Output of a DFT surrogate for real and hypothetical materials (not first-principles results).

When a (1 1 8)-oriented surface of SnNi2Ru2Mn2Ge (P-4m2, #115) is calculated with ML-r²SCAN, the work function is 4.41 eV.
When the Si0.21875Ge0.78125–Si heterointerface, coherently strained to (001)-oriented Si0.25Ge0.75 is calculated with ML-HSE06+SOC (remark: this method failed a lab check), the hole barrier from the first layer into the second is 0.43 eV.
When P42/mnm MoO2(001) on Fm-3m Na2Se(111) is calculated with ML-r²SCAN+rVV10 (remark: this method failed a lab check), the work of separation is 0.87 J/m².
When Mg incorporated on the Al sublattice in AlZnON (Pmc21, #26) is calculated with ML-r²SCAN with HSE06 band edges (remark: further charges may be stable), the transition level above valence band (0/-1) is 1.05 eV.
We ran ML-r²SCAN on amorphous Si54Ta32Al14 oxynitride with 20% N (remark: a learned potential made the glass) and found that its estimated gap with tail states is 2.74 eV.
When In0.1875Al0.3125Ga0.5N/In0.25Ga0.75N on GaN(0001) is calculated with ML-HSE06+SOC (remark: this method failed a lab check), the hole barrier from the first layer into the second is -0.28 eV.
We ran ML-r²SCAN on Zr3La2AcK3O12 (P-1, #2) and found that its static permittivity is 24.7.
We ran ML-r²SCAN on NbCuLaBaO6 (R3, #146) and found that its energy of formation is -2.82 eV/atom.
We ran ML-HSE06 on a (0 1 0)-oriented surface of WMoBi3InO12 (C2/c, #15) (from the bulk band edges) and found that its ionization energy is 7.55 eV.
We ran an ML model of the study of adsorption in HSE06+D4 (starting from r²SCAN's structures) on a (1 0 -1)-oriented surface of Np2CeRb3S6 (C2/m, #12) and found that its adsorption energy of OH by HSE06+D4 is -0.70 eV.
We ran ML-r²SCAN on amorphous 48.1Al2O3–37SnO2–14.8ZnO (mol%) (remark: a learned potential made the glass) and found that its static dielectric constant is 10.8.
We ran ML-r²SCAN+rVV10 on a-Al0.57Hf0.27Si0.16O1.044N0.447 (remark: a learned potential made the glass) and found that its density is 5.24 g/cm³.
We ran ML-r²SCAN+rVV10 with HSE06 band edges on the Mo2N(101)/ScAlN2(010) [wurtzite (10-10)] interface (remark: this method failed a lab check) and found that its electron barrier is 1.90 eV.
When Ca4La7Al5Ge8Pt5 (P4mm, #99) is calculated with ML-r²SCAN, the shear modulus is 40.2 GPa.
We ran ML-r²SCAN+rVV10 on InMnLaSe3 (Cmcm, #63) (remark: without LO-TO splitting) and found that its top optical phonon is 234 cm-1.
We ran an ML model of the study of adsorption in HSE06+D4 (starting from r²SCAN's structures) on a (1 1 0)-oriented surface of Mo2Nb (I4/mmm, #139) and found that its adsorption energy of H by HSE06+D4 is -1.05 eV.